Properties predicted by machine learning

formula  symmetry  system  functional  remark  (0/-) defect level below the bottom of the conduction band [eV]
CdAl₂SnP₄  I-42m, #121  antisite Cd on the Al sublattice  ML-HSE06  further charges may be stable  2.1
SrCaSi  Pnma, #62  substitutional Li on the Sr site  ML-r2SCAN with HSE06 band edges  further charges may be stable  0.8
Ga2CS4  I4/m  S vacancy  ML-r2SCAN+rVV10 with HSE06 band edges  further charges may be stable  1.0
RhSnS  P2₁/c, #14  substitutional N on the S site  ML-r2SCAN with HSE06 band edges  further charges may be stable  0.4
Cu₆Hg₃P₄S₁₂  R3, #146  missing Hg atom  ML-r2SCAN with HSE06 band edges  further charges may be stable  1.6
W₃Se₂S₁₂  P1, #1  substitutional N on the S site  ML-HSE06  further charges may be stable  1.2
silver fluorosulfate  P2₁, #4  substitutional N on the O site  ML-r2SCAN with HSE06 band edges  further charges may be stable  2.7
OsPS  P2₁/c, #14  substitutional N on the S site  ML-HSE06  further charges may be stable  1.0